ML estimates for real and hypothetical materials (not calculations).

ML-r2SCAN+rVV10 run on Ti4TaPd3(112) surface [No. 123] finished: surface energy = 2.15 J/m²